Machine-learning estimates.

## MgSc6WO12 in P-1
ML-r2SCAN+U shifted to the HSE06 gap results
n(589 nm): 2.16

## WO(AsO4) in Pna21
ML-HSE06 results
n_max − n_min: 0.427

## Na3V16Cu8Ge8Pd4 in P3m1, No. 156
ML-r2SCAN results
interconnect figure of merit ρλ: 30.9 ×10⁻¹⁶ Ω m²

## InZn4O12 in C2/m, No. 12
ML-r2SCAN results
κ_L,min: 1.16 W/m·K

## Pd4LaCsSi4 in P4/mmm, No. 123
ML-r2SCAN results
total DOS at the Fermi energy: 0.522 per eV per atom

## Pm-3m YMg(100) on I-42d AgGaS2(101)
ML-r2SCAN+rVV10 results
minimum atom–atom distance between film and substrate: 2.55 Å

## MgInCrO4 in Imma, neutral O vacancy
ML-r2SCAN+U results
net magnetic moment of the vacancy supercell relative to the pristine supercell: 0.000 μ_B

## SeNO in P-1
ML-r2SCAN+rVV10 results
cell volume per atom: 18.8 Å³/atom

## Ru2La2Ge in C2/c, No. 15
ML-r2SCAN results
Pugh's ratio B/G: 3.85

## Sn2RhZr4 in I4/mcm, No. 140
ML-r2SCAN results
solar absorptance of an opaque sample: 45.4 %

## Ca2Na2Ge3SeO11 in R3, No. 146
ML-r2SCAN shifted to the HSE06 gap results
refractive index perpendicular to the c axis at 589 nm: 1.83

## ordered Rb2Te0.8Se0.2 in I4/m, No. 87
ML-r2SCAN+rVV10 results
hole effective mass in the ab plane: 10.7 m_0

## AgMgLa in Pnma, No. 62
ML-r2SCAN results
λ_dip (reflectance): 458 nm

## Ta2ZnSr3O9 in P-3m1, No. 164
ML-r2SCAN results
centroid of the phonon DOS: 304 cm-1

## V12Ga3P in C2/m
ML-r2SCAN results
optical reflectivity R at 550 nm: 57.4 %

## WCo3Te4O4 in P-6m2
ML-r2SCAN+rVV10 results
F_vib(100 K): 41.4 meV atom⁻¹